ML estimates (not first-principles results):

[ML-r²SCAN+rVV10] ScS(100) [Fm3̄m] on VNi₃(001) [I4/mmm], coincidence cell 2: contact potential Vc = -2.03 eV